Estimated by a model fitted to DFT

[ML-HSE] 4H-SiC [P63mc], Zr on Si's site next to interstitial Li (remark: shallow levels aren't counted): (+/0) CTL above the VBM = 2.39 eV
[surrogate HSE] monoclinic hafnium oxide, yttrium–nitrogen complex (Y_Hf–Nᵢ) (remark: shallow levels aren't counted): (2+/+) CTL below the CBM = 4.45 eV
[estimated HSE] silicon, arsenic–iron complex (As_Si–Feᵢ): association energy (isolated defects minus complex) for As_Si⁺ + Feᵢ⁰ + e⁻ ⇌ (As_Si-Feᵢ)⁰ = 0.09 eV
[ML-estimated HSE] alpha-alumina [R3̄c, no. 167], beryllium–carbon complex (BeAl–CO): association energy (isolated defects minus complex) for Be_Al⁻ + C_O²⁺ ⇌ (Be_Al-C_O)⁺ = 2.03 eV